Surrogate-model predictions

formula	symmetry	case	method	result
tetragonal rutile SnO2	-	substitutional Ge on the Sn sublattice next to substitutional S on the O sublattice	ML-HSE06	pair binding energy at total charge +4 1.11 eV
hexagonal La2O3	-	Mg on La's site next to W on La's site	ML-predicted HSE06	energy gain upon Mg_La(-1) + W_La(+2) → Mg_La–W_La(+1) 0.56 eV
2H-WSe2	-	substitutional Ca on the W site and the Re_W substitutional defect on neighbouring sites	ML-HSE06	fixed-charge binding energy for Ca_W(-2) + Re_W(0) → Ca_W–Re_W(-2) 1.04 eV
Si2N2O	Cmc21	W_Si substitution beside fluorine in place of one oxygen atom	surrogate HSE06	energy released by the reaction F_O(0) + W_Si(0) → F_O–W_Si(0) 1.99 eV
bulk 2H-MoS2	-	Ta substituting for Mo directly beside Ta at a site normally held by Mo	surrogate HSE06	binding energy, neutral complex from neutral partners -0.18 eV
4H-SiC	-	P-on-C substitution next to Cr occupying one C site	ML-estimated HSE06	association energy for Cr_C(-1) + P_C(+1) → Cr_C–P_C(0) 0.42 eV
cubic diamond (C)	-	Be_i-H_i complex	estimated HSE06	binding energy of the pair in charge state 0 2.39 eV
α-quartz SiO2	P3221	Lu_Si-Y_Si complex	surrogate HSE06	binding energy (positive if they attract) (Lu_Si(-1) + Y_Si(0) → Lu_Si–Y_Si(-1)) 0.82 eV